amorphous Ti42Te38Y20 oxide | an ML model of a learned potential | volumetric mass density: 4.68 g/cm3
Pt (platinum), dilute Si dopant | ML-r²SCAN | solution energy relative to the elemental solute: -1.40 eV
SrRuO3(101) grown on LiF(100) | ML-r²SCAN+rVV10 (remark: this method failed a lab check) | work of separation W_sep: 1.09 J m⁻²
a-Hf0.9Y0.1O1.95 on top of Si | ML-r²SCAN with hybrid band edges (remark: a learned potential made the glass; this method failed a lab check) | conduction band discontinuity (Hf0.9Y0.1O1.95 relative to Si): 1.55 eV
K2AgSb (Cmcm), O on Sb's site | ML-HSE (remark: further charges may be stable) | (+/0) donor level above the valence band: 0.96 eV
La2EuZnFe3Sn3 (R3m, rhombohedral) | ML-r²SCAN+rVV10 | formation enthalpy: -0.35 eV per atom
YVO4 (yttrium orthovanadate) (I4_1/a, tetragonal), Zr at the Y position | ML-DD-RSH-CAM (remark: further charges may be stable) | (+/0) donor level above the valence band: 3.59 eV
Pd4Cu3Ag2 (C2/m, monoclinic) | ML-r²SCAN | bulk resistivity at room temperature: 3.63 uOhm cm